Estimated by a model fitted to DFT

cubic yttrium(III) oxide (Ia-3, no. 206), (Ti_Y + Ti_Y) complex; ML-HSE06 hybrid DFT; E_bind (energy cost of separating the pair) for Fermi level in the middle of the gap 0.2 eV